Estimated by a model fitted to DFT

With estimated DFT-HSE06, we obtain for the Ge_Zr-Li_Zr associate in ordered Hf0.5Zr0.5O2 (space group Pc) (an ordered alloy) a binding energy (positive if they attract) (Fermi level at mid-gap) of 0.42 eV.
With surrogate DFT-HSE06, we obtain for the Al_Si-F_Ge associate in zinc-blende Si0.5Ge0.5 (an ordered alloy) a binding energy (positive if they attract) (Fermi level at the conduction band's bottom) of 0.97 eV.
Calculations on the Cl_O-Lu_Si associate in sinoite (disilicon dinitride oxide) with ML-predicted DFT-HSE06 yield a binding energy (positive if they attract) (Fermi level at the valence band's top) of 0.64 eV.
With ML-predicted DFT-HSE06, we obtain for the Hf_Ga-Sn_Ga associate in wurtzite gallium mononitride (space group P6_3mc) a binding energy (positive if they attract) (between neutral defects) of -0.31 eV.